Surrogate-model predictions

Pm-3m ZrRu(110) on Immm K2PtS2(011) was studied in ML-estimated r2SCAN+rVV10 (remark: this method failed a lab check: work of separation), where its ideal work of separation equals 1.05 J/m².
Pm-3m NbO(100) with a P6_3/mmc V2AlC(0001) overlayer was studied in ML-estimated r2SCAN+rVV10, where its ideal work of separation equals 4.36 J/m².
R-3m TlBiS2(10-11) with a Pm-3m RuAl(111) overlayer was studied in ML-estimated r2SCAN+rVV10 (remark: this method failed a lab check: work of separation), where its ideal work of separation equals 2.27 J/m².
Within ML-estimated r2SCAN+rVV10, P-3m1 ZrSe2(0001) with a R-3 YI3(0001) overlayer is found to have an ideal work of separation of 0.2 J/m².
Cu3Au(111) in contact with Si-ended W5Si3-type W5Si3(110) was studied in ML-estimated r2SCAN+rVV10 (remark: this method has passed no lab check, and failed one on pairs that react), where its ideal work of separation equals 2.71 J/m².
P6_3/mmc Re(10-10) with a Pnma Fe3C(110) overlayer was studied in ML-estimated r2SCAN+rVV10, where its ideal work of separation equals 5.3 J/m².
Within ML-estimated r2SCAN+rVV10, Fm-3m Ir(110) on R-3m Th3N4(01-15) (remark: this method failed a lab check: work of separation) is found to have an ideal work of separation of 2.73 J/m².
F-43m CdSe(110) with a Fm-3m Na2Se(111) overlayer was studied in ML-estimated r2SCAN+rVV10, where its ideal work of separation equals 0.37 J/m².